Formula, Space group, Case, Theory, Remark, Result
Cd3ZnP8, P21, -, ML-r2SCAN+rVV10 and r2SCAN, -, binding energy of the electron polaron 7 meV
Ag1 Au1 O2, "R-3m, #166", -, ML-DFT-r2SCAN, -, hydrostatic pressure coefficient of the energy gap -6 meV/GPa
Au2 Ga9 La3, "Immm, #71", -, ML-DFT-r2SCAN, -, maximum ρλ over the transport axes 29.2 ×10⁻¹⁶ Ω m²
As3 Be2 Sb1 Si2, "C2, #5", "V_Si, in the growth that favours it most", ML-r2SCAN with HSE06 band edges, further charges may be stable, E_form at the VBM (q = +2) 2.21 eV
N1 Te1 Zr2, "P63/mmc, #194", -, ML-DFT-r2SCAN, -, bulk modulus of elasticity 145 GPa
Ir2 Pt2 Rh1 Si1 Zn2, "P4/mmm, #123", -, ML-DFT-r2SCAN, -, magnitude of the spin polarisation of the Fermi-level density of states 2.7 %
ZnMn2TiS6, P1, -, ML-r2SCAN+U, -, F_vib(600 K) -123 meV per atom
Fe1 I1 O9 V2, "Pbcm, #57", -, ML-DFT-r2SCAN, -, DOS effective mass m*_DOS (holes) 7.6 m₀
Ca3 Ge1 La2 Mg1 Rh4 Ti1, "P4mm, #99", -, ML-DFT-r2SCAN, -, resistivity–mean free path product (ρλ) 33.7 ×10⁻¹⁶ Ω m²
Al4 Cu3 Sr3 Zr5, "Pmma, #51", -, ML-DFT-r2SCAN, -, interband part of Im ε(ω) at a photon energy of 0.75 eV 39.5
Al2GeS4, P-3m1, -, ML-r2SCAN and r2SCAN+rVV10, -, refractive index 2.57
H2 N1 Na1, "I-4, #82", -, ML-DFT-r2SCAN, -, predicted ∂E_g/∂(ln V) -2.94 eV
La2GaSn9, P4/mmm, -, ML-DFT-r2SCAN, -, reflectivity for light of wavelength 650 nm 77.5 %
Cs4ZnAs2, R-3m, -, ML-r2SCANh, -, predicted minimum direct energy gap 1.61 eV
Al1 F6 Tl1 Zn1, "Imma, #74", -, ML-r2SCAN shifted to the HSE06 gap, -, predicted absorption onset relative to the band gap 0.219 eV
F10 Ge1 I2, "P21/c, #14", -, ML-r2SCAN+rVV10, -, F_vib(1000 K) -307 meV per atom
In1 Li1 Te4 Zn2, "I-42m, #121", "neutral V_In, In-rich", ML-r2SCAN+rVV10, -, total moment difference (final − initial) 1.06 Bohr magnetons
Co1 Pd1 Rh1 V1, "Pmmm, #47", -, ML-DFT-r2SCAN, -, lowest principal unscreened plasma frequency 3.78 eV
Ag3 K1 N4 O12, "P21, #4", -, ML-DFT-r2SCAN, -, c-axis electron effective mass 3.1 m₀
Sr6Zn3Cu2B, R3m, -, ML-r2SCAN+rVV10, -, Pugh ratio (K/G) 2.27
Nb1 O7 V1 W1, "P-1, #2", -, ML-r2SCAN+U and HSE06, -, highest infrared intensity among the vibrational modes 2697 km/mol
C8H4N2S2, "P21/c, #14", -, ML-r2SCAN+rVV10, -, widest phononic band gap 1462 1/cm
Ag1 Ca1 La1 Mn1 O6, "P1, #1", -, ML-r2SCAN+U and HSE06, -, "maximum e_31,f 0.51 C/m2"
SrAcInSe4, P21/m, -, ML-r2SCAN+rVV10 shifted to the HSE06 gap, -, absorption coefficient at 589 nm from direct transitions 0.0 per μm
Au1 N1 Rh1 Sr2, "P4/mmm, #123", -, ML-DFT-r2SCAN, -, spectral width of the indefinite-permittivity range 0.287 eV
Ge1 O8 Zr3 (1 1 4), "I-42m, #121", from the bulk band edges, ML-DFT-r2SCAN, -, conduction band minimum below the vacuum level 3.04 eV
Au1 Cd1 S2, "C2/m, #12", at 300 K, ML-r2SCAN+rVV10, -, percent 4-phonon contribution to τ⁻¹ of heat-carrying phonons 16.8
Al3 Ir4 Ti1, "I4/mmm, #139", -, ML-DFT-r2SCAN, -, spectral width of the indefinite-permittivity range 0.386 eV
Cu1 Na1 O2, "C2/m, #12", -, ML-DFT-r2SCAN, -, hydrostatic pressure coefficient of the energy gap -9 meV/GPa
Ni1 O5 Se2, "C2/c, #15", -, ML-r2SCAN+rVV10 and HSE06, -, electronic polarisability 12.1 Å³ per formula unit
Bi1 Ca2 Si2, "P4/mbm, #127", -, ML-r2SCAN+rVV10, -, figure of merit ρλ along the optimal transport axis 22.8 ×10⁻¹⁶ Ω m²
K7 O6 V1, "P213, #198", -, ML-r2SCANh, -, atomic volume 20.1 Å³ per atom